Predictions of a model fitted to DFT for real and hypothetical materials (not calculations)

We ran ML-r2SCAN+rVV10 with HSE06 band edges on Fm-3m Co2MnGa(110) on Cmc21 K2Se3(100), fit 2 (remark: this method failed a lab check) and found that its electron barrier is 0.86 eV.

When Nb and Zr on each other's sites in ZrNb4O8 (P-6m2) (charge: 0) is calculated with ML-r2SCAN+U, the energy to exchange two nearby atoms is 1.58 eV.